These calculated values have been blurred a little, so none is exact

We ran approximate HSE06 on Ga on Zr's site next to Ti on Zr's site in monoclinic ZrO2 and found that its binding energy (attraction positive) for Ga_Zr(0) + Ti_Zr(0) → Ga_Zr–Ti_Zr(0) is -0.1 eV.

We ran approximate HSE06 on the V_S-V_W complex in bulk 2H-WS2 (remark: v_W(-3) may not be converged) and found that its pair binding energy for a Fermi level at the conduction band's bottom is 1.41 eV.

We ran approximate HSE06 on one H atom in an interstitial position in the first coordination shell of the V_Ga defect in zinc-blende GaP (F-43m) (remark: v_Ga can rearrange into a lower defect) and found that its binding energy for v_Ga(-3) + H_i(+1) → v_Ga–H_i(-2) is 2.8 eV.

When a nearest-neighbor pair of Fe at a Ga site and Ca substituting for Ga in beta-Ga2O3 is calculated with approximate HSE06, the stabilization energy of the pair in Ca_Ga(-1) + Fe_Ga(0) → Ca_Ga–Fe_Ga(-1) is -0.04 eV.

We ran approximate HSE06 on C at a Si site paired with a S_O substitution in α-quartz SiO2 (remark: C_Si–S_O can rearrange into a lower defect; the host may rearrange around C_Si–S_O(+2)) and found that its reaction energy gain for C_Si(+1) + S_O(+1) → C_Si–S_O(+2) is 1.64 eV.

When one P atom in place of a host Si atom paired with an extra C atom between lattice sites at nearest-neighbour distance in diamond cubic Si is calculated with approximate HSE06, the binding energy (attraction positive) for P_Si(+1) + C_i(-1) + e⁻ → P_Si–C_i(-1) is 1.58 eV.

We ran approximate HSE06 on a complex of Sr at a Hf site and Zr at a Hf site in monoclinic HfO2 and found that its energy gain upon Sr_Hf(-2) + Zr_Hf(0) → Sr_Hf–Zr_Hf(-2) is 0.16 eV.

When the In_Ga-Mg_Ga pair in zinc-blende GaAs is calculated with approximate HSE06, the binding energy of the -1 complex is 0.2 eV.

We ran approximate HSE06 on interstitial C directly beside an extra O atom between lattice sites in 4H-SiC (P63mc) and found that its fixed-charge binding energy for C_i(+2) + O_i(0) → C_i–O_i(+2) is 3.27 eV.

When a complex of a Sr_Hf substitution and an O vacancy in HfZrO4 (Pc) (an ordered alloy) is calculated with approximate HSE06 (remark: the host may rearrange around Sr_Hf–v_O(+2); the host may rearrange around Sr_Hf(+2)), the binding energy for E_F pinned at the host's own trapped hole's level is 0.37 eV.

We ran approximate HSE06 on a complex of tellurium in place of one arsenic atom and a V_Ga vacancy in CuAu-I ordered InGaAs2 (an ordered alloy) (remark: v_Ga can rearrange into a lower defect) and found that its neutral-state association energy is 1.69 eV.

We ran approximate HSE06 on the Ti_Hf substitutional defect and B substituting for Si side by side in hafnon, HfSiO4 and found that its fixed-charge binding energy (q = -1) is -0.09 eV.

We ran approximate HSE06 on a complex of Mg replacing a Si atom and Si substituting for N in β-Si3N4 and found that its binding energy (positive if they attract) (Mg_Si(-2) + Si_N(0) → Mg_Si–Si_N(-2)) is 0.49 eV.

When Hf on the Al sublattice paired with the F-on-O substitution at nearest-neighbour distance in alpha-Al2O3 (R-3c) is calculated with approximate HSE06 (remark: some electrons of F_O–Hf_Al(-4) may be the host's own; some electrons of Hf_Al(-2) may be the host's own), the binding energy of the complex formed via F_O(-1) + Hf_Al(-2) + e⁻ → F_O–Hf_Al(-4) is 2.89 eV.

When the Ge_La substitutional defect as a nearest neighbour of one Al atom in place of a host La atom in hexagonal La2O3 (P-3m1) is calculated with approximate HSE06, the binding energy (positive if they attract) (between neutral defects) is -0.2 eV.

When the B_Ga-Si_Ga complex in wurtzite GaN is calculated with approximate HSE06, the binding energy (positive if they attract) (B_Ga(0) + Si_Ga(+1) → B_Ga–Si_Ga(+1)) is -0.27 eV.

We ran approximate HSE06 on B on Ge's site next to a vacancy of Ge in zinc-blende SiGe (F-43m) (an ordered alloy) (remark: B_Ge–v_Ge(-2) can rearrange into a lower defect; v_Ge(-1) can rearrange into a lower defect) and found that its energy released by the reaction B_Ge(-1) + v_Ge(-1) → B_Ge–v_Ge(-2) is -0.27 eV.

When F at a site normally held by O next to Mg occupying one Zn site in crystalline InGaZnO4, with Ga and Zn ordered in rows is calculated with approximate HSE06, the stabilization energy of the pair in F_O(+1) + Mg_Zn(0) → F_O–Mg_Zn(+1) is 0.09 eV.

When substitutional Al on the Y site in the first coordination shell of one Si atom in place of a host Y atom in cubic Y2O3 (Ia-3) is calculated with approximate HSE06, the binding energy for E_F pinned at mid-gap is 0.78 eV.

When a nearest-neighbor pair of germanium in place of one aluminum atom and calcium at an aluminum site in wurtzite AlN is calculated with approximate HSE06, the binding energy associated with Ca_Al(0) + Ge_Al(+1) → Ca_Al–Ge_Al(+1) is -0.06 eV.

We ran approximate HSE06 on a nearest-neighbor pair of a Li_Zn substitution and an Al_Zn substitution in zinc-blende ZnSe and found that its pair binding energy at total charge 0 is 0.52 eV.

When a nearest-neighbor pair of a Zn_i interstitial and a N_O substitution in wurtzite ZnO is calculated with approximate HSE06, the fixed-charge binding energy for N_O(-1) + Zn_i(+2) → N_O–Zn_i(+1) is 1.5 eV.

When C substituting for B paired with N in place of one B atom in h-BN is calculated with approximate HSE06 (remark: some electrons of C_B–N_B(-2) may be the host's own; the host may rearrange around N_B(-1)), the association energy for C_B(-1) + N_B(-1) → C_B–N_B(-2) is 1.42 eV.

When a nearest-neighbor pair of interstitial H and F replacing an O atom in sinoite (Si2N2O) is calculated with approximate HSE06, the binding energy (attraction positive) for F_O(+1) + H_i(+1) → F_O–H_i(+2) is -0.96 eV.